Surrogate-model predictions

Task: estimate the surrogate DFT-HSE06 result for the potassium-nickel pair (K_i–Ni_i) in beta-gallia (#12) (remark: shallow levels aren't counted).
Answer: (+2/+1) double donor level above the valence band 2.9 eV

Q: What does ML-predicted DFT-HSE06 give for the aluminum-iron pair (Al_Zr–Fe_Zr) in baddeleyite (zirconium oxide)?
A: The pairing energy (Al_Zr⁻¹ + Fe_Zr⁰ -> (Al_Zr–Fe_Zr)⁻¹, > 0 is attractive) is 0.33 eV.

Task: estimate the ML-predicted DFT-HSE06 result for the silicon-lithium pair (Si_Al–Li_i) in aluminum nitride (remark: shallow levels aren't counted).
Answer: (+2/0) transition level above the valence band 4.53 eV

Task: estimate the ML-predicted DFT-r2SCAN result for diffusion of sulfur-site fluorine via sulfur vacancies in zinc-blende ZnS (q = +3).
Answer: migration barrier 1.68 eV

Q: What does ML-DFT-HSE06 give for In on Hf's site next to interstitial C in monoclinic HfO2 (P21/c) (remark: shallow levels aren't counted)?
A: The (-3/-4) transition level below the conduction band is 0.17 eV.

Task: estimate the surrogate DFT-HSE06 result for migration of the germanium interstitial in bixbyite indium sesquioxide (q = +4).
Answer: migration barrier 1.47 eV

Task: estimate the estimated DFT-HSE06 result for the rhenium-zinc pair (Re_In–Zn_In) in indium(III) phosphide (remark: shallow levels aren't counted).
Answer: donor ionization energy (+1/0) 0.47 eV

Task: estimate the ML-predicted DFT-HSE06 result for the tellurium-vacancy pair (Te_O–Vac_Sn) in rutile stannic oxide (remark: shallow levels aren't counted).
Answer: (+1/0) donor level above the valence band 1.96 eV